Predictions of a model fitted to DFT for known or invented materials (not first-principles results)

We ran ML-r2SCAN+rVV10 on amorphous Zr42Hf23Ti18Y17 oxide (remark: a learned potential made the glass) and found that its density is 6.16 g/cm³.